crystal; space group; case; functional; remark; (+1/0) defect level above the top of the valence band [eV]
RhSb2; P21/c; O on Sb's site; ML-r2SCAN with HSE06 band edges; further charges may be stable; 0.08
Sc6WO12; R-3, no. 148; Nb_O; ML-r2SCAN with HSE06 band edges; further charges may be stable; 3.69
SrVHTeO6; P21/c, no. 14; Va_O; ML-HSE06; further charges may be stable; 2.90
W4O5(PO4)4; P1, no. 1; H_i; ML-r2SCAN with HSE06 band edges; further charges may be stable; 1.63
Cd4BeS5; I-4, no. 82; Ga_Be; ML-r2SCAN+rVV10 with HSE06 band edges; further charges may be stable; 2.59
CaZrO3; Pnma, no. 62; Nb_Zr; ML-DD-RSH-CAM; further charges may be stable; 5.06
AgInOSe; Cc, no. 9; In_Ag; ML-r2SCAN+rVV10 with HSE06 band edges; further charges may be stable; 0.66
MgTiO3; R-3; Al on Mg's site; ML-r2SCAN with HSE06 band edges; further charges may be stable; 4.34
LiSbF6; R-3, no. 148; Vac_F; ML-r2SCAN with HSE06 band edges; further charges may be stable; 4.90
Cs2LiAl3F12; R-3m, no. 166; Y_Cs; ML-HSE06; further charges may be stable; 8.06
ZnSiAsP; I212121, no. 24; Nb_Si; ML-DD-RSH-CAM; further charges may be stable; 0.51
Ba3La2Sb2P2; I-4, no. 82; Sb_i; ML-r2SCAN+rVV10 with HSE06 band edges; further charges may be stable; 0.56
Si3N4; P31c, no. 159; Cr_Si; ML-r2SCAN with HSE06 band edges; further charges may be stable; 0.92
Ca4SiAs4; P42/nmc, no. 137; Y_Ca; ML-HSE06; further charges may be stable; 0.90
Cu2HgIn2S5; Cm; F on S's site; ML-r2SCAN with HSE06 band edges; further charges may be stable; 0.71
ScNbO4; P2/c, no. 13; O_i; ML-r2SCAN with HSE06 band edges; further charges may be stable; 1.23
tuite (Ca3(PO4)2); -; I_O; ML-HSE06; further charges may be stable; 4.90
MgP2O6; C2/c, no. 15; Ni_Mg; ML-r2SCAN with HSE06 band edges; further charges may be stable; 1.35
CaAl2Sb2O7; R32, no. 155; Sb_Al; ML-r2SCAN with HSE06 band edges; further charges may be stable; 1.42
KNdS2; R-3m; Mg on Nd's site; ML-r2SCAN+rVV10 with HSE06 band edges; "further charges may be stable; 4f levels left out"; 0.68
CuGa2AsS2; I-4m2; Sr on Cu's site; ML-r2SCAN with HSE06 band edges; further charges may be stable; 1.15
SrSnO3; I4/mcm, no. 140; Co_O; ML-r2SCAN with HSE06 band edges; further charges may be stable; 2.70
CuSn2O5; Cmcm, no. 63; O_i; ML-HSE06; further charges may be stable; 0.84
NdAgS2; P21/c; interstitial Nd; ML-r2SCAN with HSE06 band edges; "further charges may be stable; 4f levels left out"; 2.10